According to ML-GW (G0W0 from r2SCAN), triclinic AuGa₈AlSr₃S₁₂ in P1̄ has an estimated band gap of 2.99 eV.
According to ML-HSE06, orthorhombic TmYSr₄P₄S₁₄ in Ima2 (remark: 4f levels left out) has an estimated band gap of 3.14 eV.
According to ML-HSE06, YNbCo in P4/mmm has an estimated band gap of 0.00 eV.
According to ML-HSE06, monoclinic PbCuFe₃Hf₃Dy₄ in Cm (remark: 4f levels left out) has an estimated band gap of 0.00 eV.
According to ML-HSE06, Ca2SrIn2O6 in C2/m has an estimated band gap of 3.84 eV.
According to ML-HSE06, orthorhombic In₃Cr₃La₂O₁₂ in Pnma has an estimated band gap of 3.40 eV.
At the ML-HSE06 level, cubic Ga₂ZnS₄ in Fd3̄m shows an estimated band gap of 2.39 eV.
At the ML-G0W0 with spin-orbit coupling level, trigonal PdHf₂InRb₄SbO₁₂ in P3m1 shows an estimated band gap of 3.77 eV.
According to ML-HSE06, cubic RhRu₃Ta₄Li₃Ge₄ in P4̄3m has an estimated band gap of 1.22 eV.
According to ML-HSE06, Cr2CuAs2 in P-6m2 has an estimated band gap of 0.00 eV.
At the ML-DD-r2SCANH with spin-orbit coupling level, AgMg2GaSe4 in I-4 shows an estimated band gap of 2.94 eV.
According to an ML model of an optimally tuned hybrid with spin-orbit coupling, orthorhombic ordered HgTe₀.₂₅S₀.₇₅ in Pmn2₁ has an estimated band gap of 0.32 eV.
According to ML-HSE06, monoclinic Cr₄Mn₅O₁₂ in C2/c has an estimated band gap of 2.40 eV.
At the ML-HSE06 level, trigonal CoNiMgF₆ in P3̄1c shows an estimated band gap of 5.19 eV.
According to ML-HSE06, triclinic C₂₂H₂₂Cl₂Se₂ in P1̄ has an estimated band gap of 3.81 eV.
At the ML-HSE06 level, cubic NiGdSb shows an estimated band gap of 0.48 eV.
According to ML-HSE06, Ba2O3 in Fdd2 has an estimated band gap of 3.80 eV.
At the ML-HSE06 level, triclinic Co₆SrBa₄As₂O₂₀ in P1 shows an estimated band gap of 2.52 eV.
According to ML-GW (G0W0 from r2SCAN), monoclinic Mo₃CaO₉ in C2 has an estimated band gap of 0.62 eV.
At the ML-HSE06 level, orthorhombic ZnHo₃N in Pnma (remark: 4f levels left out) shows an estimated band gap of 0.00 eV.
According to ML-HSE06, tetragonal ordered In₁.₂Ga₀.₈Te₅ in I4̄ has an estimated band gap of 1.49 eV.
At the ML-HSE06 level, monoclinic Ga₂Dy₄O₉ in P2₁/c (remark: 4f levels left out) shows an estimated band gap of 5.26 eV.
At the ML-HSE06 level, EuCdSn in P63mc shows an estimated band gap of 0.00 eV.
At the ML-HSE06 level, Cr4ZnGaN2 in P-6m2 shows an estimated band gap of 0.00 eV.
According to ML-DD-RSH-CAM with spin-orbit coupling, monoclinic Ti₂Ta₂Zr₂SrO₁₄ in Cm has an estimated band gap of 5.37 eV.
At the ML-HSEsol level, monoclinic Y₆S₁₁ in P2/c shows an estimated band gap of 1.31 eV.
At the ML-HSE06 level, tetragonal Ta₂ZrC₃ in P4/mmm shows an estimated band gap of 0.00 eV.
At the ML-DD-r2SCANH with spin-orbit coupling level, monoclinic UTlO₃F in P2₁/m shows an estimated band gap of 4.16 eV.
At the ML-HSEsol level, monoclinic ordered Ca₂Si₀.₂₅Ge₀.₇₅ in Cm shows an estimated band gap of 0.65 eV.
At the ML-HSE06 level, cubic Ag₃TaS₄ in P4̄3m shows an estimated band gap of 2.77 eV.
At the ML-HSE06 level, orthorhombic TiThGd₂Se₄N₂ in Cmc2₁ shows an estimated band gap of 1.55 eV.
According to ML-HSE06, monoclinic SnTiPbO₆ in P2₁/c has an estimated band gap of 2.77 eV.